At the ML-HSE06+SOC level, the junction between Al0.75Ga0.25As0.6875Sb0.3125 and AlAs on a (001) In0.25Ga0.75As substrate (remark: this method failed a lab check) shows a hole barrier from the first layer into the second of 0.6 eV. At the ML-HSE06+SOC level, the junction between InAsP (P content 93.75%) and InAlAs (In content 75%) on a (001) InP substrate (remark: this method failed a lab check) shows a hole barrier from the first layer into the second of -0.3 eV. At the ML-HSE06+SOC level, the junction between GaAs and In0.375Al0.5Ga0.125P on a (001) InP substrate (remark: this method failed a lab check) shows a hole barrier from the first layer into the second of 0.6 eV. At the ML-HSE06+SOC level, the junction between Al0.5625Ga0.4375As0.625P0.375 and GaAs on a (110) Si0.5Ge0.5 substrate (remark: this method failed a lab check) shows a hole barrier from the first layer into the second of -0.6 eV. At the ML-HSE06+SOC level, the junction between AlGaAs (Al content 81.25%) and Al0.4375Ga0.5625As0.8125Sb0.1875 on a (001) GaP substrate (remark: this method failed a lab check) shows a hole barrier from the first layer into the second of -0.6 eV. At the ML-HSE06+SOC level, Al0.8125Ga0.1875Sb/InAs0.625P0.375 on InAs(001) (remark: this method failed a lab check) shows a hole barrier from the first layer into the second of 0.4 eV. At the ML-HSE06+SOC level, the junction between ZnCdSe (Zn content 62.5%) and Zn0.5625Cd0.4375Se0.625Te0.375 on a (001) Zn0.625Cd0.375Se substrate (remark: this method failed a lab check) shows a hole barrier from the first layer into the second of -0.6 eV. At the ML-HSE06+SOC level, the junction between In0.6875Al0.0625Ga0.25P0.625Sb0.375 and InGaAs (In content 81.25%) on a (001) InAs substrate (remark: this method failed a lab check) shows a hole barrier from the first layer into the second of 0.1 eV.